Output of a DFT surrogate (not first-principles results):

Formula  Functional  Remark  εs
amorphous Na0.34Si0.27Ti0.21B0.18O1.4  ML-r²SCAN  a learned potential made the glass  7.7
amorphous Ge0.1As0.16Te0.74  ML-r²SCAN  a learned potential made the glass  28.4
amorphous Ta0.97Sc0.03O2.47  ML-r²SCAN  a learned potential made the glass  19.1
amorphous Mo57Si19Mg18Zr6 oxide  ML-r²SCAN  a learned potential made the glass  10.0
amorphous Pt42Si41Ba17 oxide  ML-r²SCAN  a learned potential made the glass  9.4
amorphous Ta0.54Zn0.32Ge0.09Nb0.05O1.975  ML-r²SCAN  a learned potential made the glass  16.6
amorphous As0.29Se0.08S0.63  ML-r²SCAN  a learned potential made the glass  7.8
amorphous Sn0.45Al0.3Mg0.17Li0.08O1.56  ML-r²SCAN  a learned potential made the glass  12.1
amorphous In0.11Ge0.57Te0.32  ML-r²SCAN  a learned potential made the glass  29.0
amorphous SiBAlOxNy (Si:B:Al = 66:26:8, O:N = 50:50)  ML-r²SCAN  a learned potential made the glass  5.85
amorphous Ti0.76Y0.24O1.88  ML-r²SCAN  a learned potential made the glass  28.1
amorphous Hf0.58Ti0.25Sc0.17O1.915  ML-r²SCAN  a learned potential made the glass  21.5
amorphous Si0.16As0.84  ML-r²SCAN  a learned potential made the glass  12.9
amorphous Ta0.45Al0.31Zr0.24O2.07  ML-r²SCAN  a learned potential made the glass  16.1
amorphous Si0.76Sr0.14Al0.06B0.04O1.81  ML-r²SCAN  a learned potential made the glass  5.41
amorphous Zr84Ga16 oxide  ML-r²SCAN  a learned potential made the glass  22.0